{"compound": "InTl3At4", "space_group": "I4/mmm", "method": "ML-r2SCAN+rVV10", "Young's modulus E [GPa]": 20.1}
{"compound": "CuNi3", "space_group": "Pm-3m", "method": "ML-DFT (r2SCAN)", "interband ε_2 at 0.5 eV": 59}
{"compound": "Ga6Sr2Ba4O15", "space_group": "Pna2_1", "method": "ML-DFT (r2SCAN)", "bulk modulus −V(∂P/∂V) [GPa]": 83}
{"compound": "Pt4BaC", "space_group": "P6/mmm", "method": "ML-DFT (r2SCAN)", "interband ε_2 at 1 eV": 27.6}
{"compound": "ZrHf3", "space_group": "Imm2", "method": "ML-DFT (r2SCAN)", "interband ε_2 at 1 eV": 37.8}
{"compound": "Pnma MoGe2(001) on Pnma YAlO3(110)", "method": "ML-r2SCAN+rVV10 with HSE06 band edges", "remark": "this method failed a lab check", "hole Schottky barrier [eV]": 4.27}
{"compound": "Li3CuV4O12", "space_group": "C2", "method": "ML-DFT (r2SCAN)", "max. thickness-mode k² [%]": 1.23}
{"compound": "Ga2LaLiS5", "space_group": "P2_1/c", "system": "for T = 300 K", "method": "ML-DFT (r2SCAN)", "off-diagonal contribution to lattice thermal conductivity in percent": 18.1}
{"compound": "AuLa2Si2", "space_group": "P4/mbm", "method": "ML-DFT (r2SCAN)", "interband ε_2 at 2 eV": 19.2}
{"compound": "GaNiCoMn", "space_group": "I-4m2", "method": "ML-DFT (r2SCAN)", "spin polarization of the current [%]": 85}
{"compound": "tetragonal Sn(100)/cubic ErSb(100) junction, fit 2", "method": "ML-r2SCAN+rVV10", "shortest interatomic distance across the interface [angstrom]": 3.05}
{"compound": "FeCu3Se4", "space_group": "Pmn2_1", "method": "ML-DFT (r2SCAN)", "abs((N_↑ − N_↓)/(N_↑ + N_↓)) at E_F [%]": 59.9}